A fitted model's guesses (not first-principles results)

GeSe (space group P213), carriers: holes; ML-HSE06 with spin-orbit coupling where it matters, averaged at 300 K, over all directions; average effective mass of holes with the HSE06 hybrid functional 0.61 m_0
monoclinic Ra2CrO5 (space group C2/m); ML-HSE; estimated bandgap 2.17 eV
SiO2/HfO2 (amorphous, oxide dipole layer with U/Al = 75/25); ML-r²SCAN (remark: a learned potential made the glass; this method failed a lab check; the HfO2 is largely crystalline); V_th shift -0.115 V
C3H9N9O2 (space group P21); ML-r²SCAN; estimated bandgap 3.79 eV
melt-quenched amorphous Ge–As–Te (23 at.% Ge, 12 at.% As and 65 at.% Te); an ML model of a learned potential; mass per unit volume 5.26 g cm⁻³
Si/Si1−xGex (x = 0.53125) heterojunction on Zn0.6875Cd0.3125S(001); ML-HSE06+SOC (remark: this method failed a lab check); valence band lineup (first layer measured from the second layer) -0.37 eV
orthorhombic SbMo (space group Cmmm), (151) surface; ML-r²SCAN; electron work function 4.50 eV
YS on a c-BN(110) substrate; ML-r²SCAN; specific interface energy γ_i 2.88 J/m²
P6_3/mmc V2AlC(0001) on R-3m B(01-12); ML-r2SCAN+rVV10 (remark: this method failed a lab check); interface separation energy 4.95 J/m²
triclinic K3Ba3AlAs16 (space group P-1), (011) surface; ML-r2SCAN+rVV10; E_surf 0.39 J/m²
orthorhombic YScO3 (yttrium scandate) (space group Ibca), zirconium replacing yttrium (ZrY); ML-HSE (remark: further charges may be stable); transition level ε(0/-) measured from the VBM 5.18 eV
amorphous HfSiO4 covered by AgHf; ML-r²SCAN (remark: a learned potential made the glass); rigid work of separation 1.21 J/m²
hexagonal Hf (hafnium) (space group P6_3/mmc), dilute-limit Ru incorporation; ML-r²SCAN; heat of solution ΔH_sol from the pure element 0.50 eV
MgMn2HgGe6O16 (space group P21/c); ML-HSE; estimated bandgap 2.18 eV
CaAu2F8 (space group P21/c); ML-r2SCAN+U (remark: without LO-TO splitting); top zone-centre optical mode 628 cm⁻¹
melt-quenched amorphous In–Ge–Te–Se (11 at.% In, 26 at.% Ge, 36 at.% Te and 27 at.% Se); ML-r²SCAN (remark: a learned potential made the glass); low-frequency dielectric constant 20.7
P-3m1 CaI2(0001) on a R-3m RbNdTe2(0001) substrate; ML-r2SCAN+rVV10 with HSE06 band edges (remark: 4f levels left out); valence band lineup (film measured from the substrate) -4.25 eV
L-Mg2NF, lithium replacing magnesium (LiMg); ML-r2SCAN with HSE06 band edges (remark: further charges may be stable); transition level ε(0/-) measured from the VBM 1.15 eV
orthorhombic Ta3FeSe3O16 (space group Cmcm); ML-r2SCAN+U; hole effective mass m_h* 8.2 m_0
hexagonal MnCo6As4 (space group P-6m2), (11-20) surface; ML-r²SCAN; E_surf 1.28 J/m²
Li3Ca22Pd2Au4 (space group Pnnn); ML-r²SCAN; G 10.5 GPa
melt-quenched amorphous SiBaAlOx (Si:Ba:Al = 77:13:10); ML-r2SCAN+rVV10 (remark: a learned potential made the glass); density (d) 2.80 g cm⁻³
trigonal K2Ag2SO (space group P-31m); ML-r2SCAN+rVV10; estimated bandgap 1.47 eV
cubic In7AlSb8 (space group F-43m); ML-G0W0 with spin-orbit coupling; estimated bandgap 0.36 eV
melt-quenched amorphous AlSiZrOx (Al:Si:Zr = 77:12:11); ML-r2SCAN+rVV10 (remark: a learned potential made the glass); ΔE_form -3.24 eV atom⁻¹
β-AlGaO3/β-(AlxGa1−x)2O3 (x = 0.375) heterojunction on β-Al0.25Ga1.75O3(010); an ML model of a dielectric-dependent hybrid+SOC (remark: this method failed a lab check); conduction band lineup (second layer measured from the first layer) -0.32 eV
monoclinic KCN (potassium cyanide) (space group C2/m), (31-2) surface, from the bulk band edges; ML-HSE; ionization potential 6.97 eV
BiIn17Mo3S36 (space group P1); ML-G0W0 with spin-orbit coupling; estimated bandgap 1.33 eV
lithium niobate-structured LiNbO3(11−20)/RuAl(110) interface; ML-r2SCAN+rVV10 (remark: this method failed a lab check); work of interfacial separation per unit area 1.48 J/m²
solid solution of iridium in palladium at a temperature of 650 K; ML-r²SCAN; free energy of grain boundary segregation -0.14 eV
melt-quenched amorphous Ag–Sb–S (7 at.% Ag, 19 at.% Sb and 74 at.% S); ML-r²SCAN (remark: a learned potential made the glass); low-frequency dielectric constant 13.2
cubic CaTi8Zr12Nb6B27 (space group Fm-3m), neutral boron vacancy (VB), B-rich; ML-GGA-PBEsol; ΔE_f 2.06 eV